Surrogate-model predictions

Task: estimate the ML-r2SCAN+rVV10 result for calcium (100) on iridium (111).
Answer: ideal work of separation (W_sep) 3.09 J/m2

Q: What does ML-r2SCAN+rVV10 give for SnF3 (111) on HfGeTe4 (010)?
A: The ideal work of separation (W_sep) is 0.22 J/m2.

Task: estimate the ML-r2SCAN+rVV10 result for Fm-3m Au(110) on P63/mmc Be(0001).
Answer: ideal work of separation (W_sep) 2.72 J/m2

Q: What does ML-r2SCAN+rVV10 give for TaMoN (001) on CuMnAs (001)?
A: The ideal work of separation (W_sep) is 1.99 J/m2.

Q: What does ML-r2SCAN+rVV10 give for thorium dioxide (110) on potassium arsenide (0001)?
A: The ideal work of separation (W_sep) is 0.6 J/m2.

Q: What does ML-r2SCAN+rVV10 give for Hf5Al3N (10-10) on lanthanum tantalate (100) (remark: this method failed a lab check: work of separation)?
A: The ideal work of separation (W_sep) is 1.2 J/m2.

Task: estimate the ML-r2SCAN+rVV10 result for Mo2GaC (0001) on cadmium telluride (111)A (remark: this method failed a lab check: work of separation).
Answer: ideal work of separation (W_sep) 2.23 J/m2

Q: What does ML-r2SCAN+rVV10 give for Pm-3m RuAl(111) on P63/mmc Os(10-11)?
A: The ideal work of separation (W_sep) is 5.2 J/m2.

Q: What does ML-r2SCAN+rVV10 give for osmium (10-10) on palladium monogermanide (111)?
A: The ideal work of separation (W_sep) is 3.95 J/m2.

Q: What does ML-r2SCAN+rVV10 give for CoPt (100) on copper selenophosphate (010) (remark: this method failed a lab check: work of separation)?
A: The ideal work of separation (W_sep) is 2.19 J/m2.

Q: What does ML-r2SCAN+rVV10 give for molybdenum (110) on cadmium telluride (110) (remark: this method failed a lab check: work of separation)?
A: The ideal work of separation (W_sep) is 1.82 J/m2.

Q: What does ML-r2SCAN+rVV10 give for bismuth (01-12) on hafnium monosilicide (210)?
A: The ideal work of separation (W_sep) is 1.28 J/m2.

Q: What does ML-r2SCAN+rVV10 give for lanthanum tristannide (110) on iridium oxide (100)?
A: The ideal work of separation (W_sep) is 3.05 J/m2.

Task: estimate the ML-r2SCAN+rVV10 result for P63/mmc Re(0001) on C2/c Cu6Sn5(001).
Answer: ideal work of separation (W_sep) 3.03 J/m2

Q: What does ML-r2SCAN+rVV10 give for cesium azide (100) on hexagonal zinc sulfide (10-10) [4H polytype]?
A: The ideal work of separation (W_sep) is 0.5 J/m2.

Task: estimate the ML-r2SCAN+rVV10 result for Li2CeP2 (0001) on LiAlGe (110).
Answer: ideal work of separation (W_sep) 0.62 J/m2